Machine-learning estimates for real and hypothetical materials (not first-principles results).

According to ML-r2SCAN+U+rVV10, monoclinic NaTlUBr6 (Cm, #8) has a conduction-band effective mass of 19.9 m_e.